This document contains no calculations or measurements, only machine-learned estimates of what each named method would give. Some random noise has been added.

Our estimated DFT-r2SCAN estimate of the interface segregation energy (lowest-energy interface site minus semiconductor bulk site) for the Gd5Si3/Si(111) heterointerface hosting the Co interstitial (remark: an idealized interface) is -2.1 eV.
With the estimated DFT-r2SCAN functional, the segregation energy (final minus initial energy as the dopant leaves the semiconductor interior for the best interface site) for interstitial vanadium at the boundary between Si(001) and a film of LaGa2 (remark: an idealized interface) works out to -1.2 eV.
In the estimated DFT-r2SCAN description of the Zn interstitial at the Si(111) face beneath a layer of Au (remark: an idealized interface), the segregation energy per atom (most stable interface position minus a position inside the semiconductor) is about -2.52 eV.
Method: estimated DFT-r2SCAN; property: segregation energy (best interface site versus semiconductor bulk, negative values favour pile-up); structure: interstitial Hf sitting between the TiOs film and the Si(111) surface (remark: an idealized interface); value: about -2.8 eV.
